Estimated by a model fitted to DFT

At the ML-HSE level, a complex of Si on the Al site and a vanadium interstitial in sapphire (aluminum oxide) shows a binding energy (positive if they attract) (Si_Al(+1) + vanadium_i(+1) → Si_Al–vanadium_i(+2)) of -0.11 eV.